# Values estimated by a neural network (not calculations)

According to ML-r²SCAN+U+rVV10 shifted to the HSE06 gap, NH4Co(HCO2)Br2 (C2/c, monoclinic) has a direct absorption onset at α = 1 μm⁻¹ of 4.43 eV.

According to ML-r²SCAN+rVV10 shifted to the HSE06 gap, Si12H8BrClN2O4 (P-1, triclinic) has a direct absorption onset at α = 1 μm⁻¹ of 3.16 eV.

At the ML-r²SCAN+rVV10 shifted to the HSE06 gap level, KBiMgBr6 (P-1) shows a direct absorption onset at α = 1 μm⁻¹ of 4.24 eV.

According to ML-r²SCAN+rVV10 shifted to the HSE06 gap, C9H13Cl2CuO3 (P-1) has a direct absorption onset at α = 1 μm⁻¹ of 3.46 eV.

According to ML-r²SCAN+rVV10 shifted to the HSE06 gap, BaPuAl2Se6 (P4/nnc, tetragonal) has a direct absorption onset at α = 1 μm⁻¹ of 1.36 eV.

At the ML-r²SCAN+rVV10 shifted to the HSE06 gap level, Ba5Se4S (I4/mmm, tetragonal) shows a direct absorption onset at α = 1 μm⁻¹ of 3.00 eV.

According to ML-r²SCAN+rVV10 shifted to the HSE06 gap, ZnGaInTe4 (C2, monoclinic) has a direct absorption onset at α = 1 μm⁻¹ of 1.86 eV.

According to ML-r²SCAN shifted to the HSE06 gap, Ba2BiNbO6 (C2/m, monoclinic) has a direct absorption onset at α = 1 μm⁻¹ of 3.28 eV.

According to ML-r²SCAN shifted to the HSE06 gap, Sr2MnWN4 (Pmmn, orthorhombic) has a direct absorption onset at α = 1 μm⁻¹ of 2.45 eV.

At the ML-r²SCAN shifted to the HSE06 gap level, Na6Pu2SO12 (R3m, rhombohedral) shows a direct absorption onset at α = 1 μm⁻¹ of 2.95 eV.

At the ML-r²SCAN shifted to the HSE06 gap level, SrCa2O3 (P-3m1) shows a direct absorption onset at α = 1 μm⁻¹ of 5.34 eV.

At the ML-r²SCAN shifted to the HSE06 gap + spin-orbit coupling level, NaPbAlF6 (P312, trigonal) shows a direct absorption onset at α = 1 μm⁻¹ of 6.13 eV.

At the ML-r²SCAN shifted to the HSE06 gap level, ZnMgTe2 (I-42d, tetragonal) shows a direct absorption onset at α = 1 μm⁻¹ of 2.84 eV.

According to ML-r²SCAN+rVV10 shifted to the HSE06 gap, Ag2SiS3 (Cmc2_1, orthorhombic) has a direct absorption onset at α = 1 μm⁻¹ of 2.84 eV.

According to ML-r²SCAN shifted to the HSE06 gap, RaAl2O4 (P2_1, monoclinic) has a direct absorption onset at α = 1 μm⁻¹ of 6.30 eV.

According to ML-r²SCAN+U shifted to the HSE06 gap, Mn2La2O7 (Fd-3m, cubic) has a direct absorption onset at α = 1 μm⁻¹ of 2.41 eV.